Surrogate-model predictions

Molybdenum replacing gallium complexed with lanthanum replacing gallium in GaN was studied in ML-predicted DFT-HSE06, where its pairing energy (isolated defects minus complex) for La_Ga× + Mo_Ga••• → (La_Ga–Mo_Ga)••• equals 0.23 eV.
Within estimated DFT-r2SCAN, interstitial sulfur diffusion in bixbyite Y2O3 (+2 charge state) is found to have a migration barrier of 1.58 eV.
Zinc replacing silicon complexed with yttrium replacing silicon in α-quartz SiO2 was studied in surrogate DFT-HSE06, where its pairing energy (isolated defects minus complex) for Y_Si× + Zn_Si′ → (Y_Si–Zn_Si)′ equals 1.43 eV.
Within ML-DFT-HSE06, a hafnium monovacancy complexed with silver replacing hafnium in monoclinic ZrHfO4 (Pc) (alloy in an ordered configuration) (remark: shallow levels aren't counted) is found to have a (−4/−5) thermodynamic transition level above the valence band edge of 2.32 eV.
Vanadium replacing silicon complexed with palladium replacing carbon in 4H-SiC was studied in surrogate DFT-HSE06, where its pairing energy (isolated defects minus complex) for Pd_C× + vanadium_Si× → (Pd_C–vanadium_Si)× equals 1.52 eV.
Within ML-DFT-HSE06, interstitial fluorine complexed with sodium replacing germanium in rutile GeO2 (P4_2/mnm) (remark: shallow levels aren't counted) is found to have a (+2/+1) thermodynamic transition level above the valence band edge of 0.12 eV.
Within ML-estimated DFT-HSE06, a ruthenium-vacancy complex in Ge is found to have a pairing energy (isolated defects minus complex) for neutral defects of 2.44 eV.
Mg on B's site next to interstitial Co in h-BN (P63/mmc) was studied in surrogate DFT-HSE06, where its pairing energy (isolated defects minus complex) for neutral defects equals 4.85 eV.
Within ML-estimated DFT-HSE06, Al on Cu's site next to Sb on Cu's site in Cu2O (Pn-3m) is found to have a pairing energy (isolated defects minus complex) for EF at the VBM of -1.9 eV.
Interstitial ruthenium diffusion in GaP (neutral) was studied in ML-estimated DFT-r2SCAN, where its migration barrier equals 0.96 eV.
Within surrogate DFT-HSE06, tin replacing aluminum complexed with calcium replacing aluminum in AlN (remark: shallow levels aren't counted) is found to have a (0/−2) thermodynamic transition level above the valence band edge of 4.9 eV.
Tellurium replacing arsenic complexed with boron replacing aluminum in AlAs was studied in ML-estimated DFT-HSE06, where its pairing energy (isolated defects minus complex) for EF at the CBM equals 0.11 eV.
Within ML-DFT-HSE06, interstitial C next to interstitial H in CaF2 (Fm-3m) is found to have a pairing energy (isolated defects minus complex) for C_i• + H_i• → (C_i–H_i)•• of -0.06 eV.
Within ML-estimated DFT-HSE06, interstitial carbon complexed with silicon replacing molybdenum in molybdenite (MoS2) (P6_3/mmc) is found to have a pairing energy (isolated defects minus complex) for Si_Mo′′ + C_i• → (Si_Mo–C_i)′ of 2.37 eV.
Selenium replacing oxygen complexed with silver replacing zinc in ZnO was studied in ML-estimated DFT-HSE06, where its pairing energy (isolated defects minus complex) for Ag_Zn× + Se_O× → (Ag_Zn–Se_O)× equals 0.53 eV.
Within ML-DFT-HSE06, yttrium replacing gallium complexed with beryllium replacing gallium in beta-Ga2O3 is found to have a pairing energy (isolated defects minus complex) for Be_Ga× + Y_Ga× → (Be_Ga–Y_Ga)× of 0.31 eV.